ML estimates (not simulated directly)

Calculations on the a-SiO₂/crystalline WAlC₂ interface with ML-r²SCAN (remark: a learned potential made the glass; this method failed a lab check) yield an effective work function of 4.1 eV.
With ML-r²SCAN, we obtain for the a-Al₂O₃/Y₃Ti interface, with 4.5 interfacial O atoms per nm² (remark: a learned potential made the glass; this method failed a lab check) an effective work function of 3.3 eV.
With ML-r²SCAN, we obtain for Zn3Co on amorphous SiO2 (remark: a learned potential made the glass; this method failed a lab check) an effective work function of 3.9 eV.
Calculations on the a-Al₂O₃/PtV interface with ML-r²SCAN (remark: a learned potential made the glass; this method failed a lab check) yield an effective work function of 4.5 eV.
Calculations on the a-HfSiO₄/RhZr interface with ML-r²SCAN (remark: a learned potential made the glass; this method failed a lab check) yield an effective work function of 4.0 eV.
With ML-r²SCAN, we obtain for the a-ZrO₂/Ni₃Ir interface, with 4.5 interfacial O atoms per nm² (remark: a learned potential made the glass; this method failed a lab check) an effective work function of 5.1 eV.
Calculations on the a-HfO₂/Al₃Ta interface, with 7 interfacial O atoms per nm² with ML-r²SCAN (remark: a learned potential made the glass; this method failed a lab check) yield an effective work function of 3.5 eV.
Calculations on the a-HfSiO₄/Ba₃Au interface with ML-r²SCAN (remark: a learned potential made the glass; this method failed a lab check) yield an effective work function of 3.6 eV.
With ML-r²SCAN, we obtain for the a-ZrO₂/Ag₃Tl interface (remark: a learned potential made the glass; this method failed a lab check) an effective work function of 4.0 eV.
With ML-r²SCAN, we obtain for the a-ZrO₂/crystalline Pd₃Mg interface (remark: a learned potential made the glass; this method failed a lab check) an effective work function of 4.6 eV.
With ML-r²SCAN, we obtain for Nb3Mg on amorphous Al2O3 with 7 O/nm² between them (remark: a learned potential made the glass; this method failed a lab check) an effective work function of 3.6 eV.
With ML-r²SCAN, we obtain for the a-ZrO₂/crystalline Zr₃Os interface (remark: a learned potential made the glass; this method failed a lab check) an effective work function of 3.6 eV.
With ML-r²SCAN, we obtain for the a-Al₂O₃/IrPt interface, with 4.5 interfacial O atoms per nm² (remark: a learned potential made the glass; this method failed a lab check) an effective work function of 6.1 eV.
With ML-r²SCAN, we obtain for crystalline V3NbC4 on amorphous ZrO2 (remark: a learned potential made the glass; this method failed a lab check) an effective work function of 4.2 eV.
With ML-r²SCAN, we obtain for the a-Al₂O₃/W₃Au interface, with 4.5 interfacial O atoms per nm² (remark: a learned potential made the glass; this method failed a lab check) an effective work function of 4.8 eV.
With ML-r²SCAN, we obtain for the a-Al₂O₃/crystalline Ti₃TaC₄ interface, with 4.5 interfacial O atoms per nm² (remark: a learned potential made the glass; this method failed a lab check) an effective work function of 3.8 eV.
Calculations on Nb3Ta on amorphous HfO2 with ML-r²SCAN (remark: a learned potential made the glass; this method failed a lab check) yield an effective work function of 3.7 eV.
Calculations on La3Mo on amorphous SiO2 with ML-r²SCAN (remark: a learned potential made the glass; this method failed a lab check) yield an effective work function of 3.1 eV.
Calculations on the a-HfO₂/Zr₃Ti interface with ML-r²SCAN (remark: a learned potential made the glass; this method failed a lab check) yield an effective work function of 3.5 eV.
With ML-r²SCAN, we obtain for the a-Al₂O₃/AuLa interface (remark: a learned potential made the glass; this method failed a lab check) an effective work function of 3.4 eV.
With ML-r²SCAN, we obtain for the a-ZrO₂/HfTl interface, with 4.5 interfacial O atoms per nm² (remark: a learned potential made the glass; this method failed a lab check) an effective work function of 3.7 eV.
With ML-r²SCAN, we obtain for largely disordered NiPb on amorphous Al2O3 (remark: a learned potential made the glass; this method failed a lab check) an effective work function of 4.1 eV.
Calculations on the a-ZrO₂/La₃Ti interface, with 2 interfacial O atoms per nm² with ML-r²SCAN (remark: a learned potential made the glass; this method failed a lab check) yield an effective work function of 3.5 eV.
With ML-r²SCAN, we obtain for crystalline Ru3Ti on amorphous Al2O3 (remark: a learned potential made the glass; this method failed a lab check) an effective work function of 4.5 eV.
With ML-r²SCAN, we obtain for the a-ZrO₂/crystalline ZrC interface (remark: a learned potential made the glass; this method failed a lab check) an effective work function of 4.4 eV.
With ML-r²SCAN, we obtain for crystalline Mo3Nb on amorphous Al2O3 (remark: a learned potential made the glass; this method failed a lab check) an effective work function of 4.2 eV.
Calculations on the a-ZrO₂/crystalline HfNbN₂ interface with ML-r²SCAN (remark: a learned potential made the glass; this method failed a lab check) yield an effective work function of 3.8 eV.
With ML-r²SCAN, we obtain for the a-ZrO₂/Zr₃W interface, with 4.5 interfacial O atoms per nm² (remark: a learned potential made the glass; this method failed a lab check) an effective work function of 3.6 eV.
Calculations on the a-ZrO₂/crystalline Mo₃NbN₄ interface, with 4.5 interfacial O atoms per nm² with ML-r²SCAN (remark: a learned potential made the glass; this method failed a lab check) yield an effective work function of 4.8 eV.
With ML-r²SCAN, we obtain for the a-Al₂O₃/largely disordered AgOs interface, with 2 interfacial O atoms per nm² (remark: a learned potential made the glass; this method failed a lab check) an effective work function of 4.8 eV.
With ML-r²SCAN, we obtain for the a-ZrO₂/crystalline Zr₃TaN₄ interface (remark: a learned potential made the glass; this method failed a lab check) an effective work function of 3.7 eV.
With ML-r²SCAN, we obtain for the a-Al₂O₃/FeCr interface (remark: a learned potential made the glass; this method failed a lab check) an effective work function of 4.2 eV.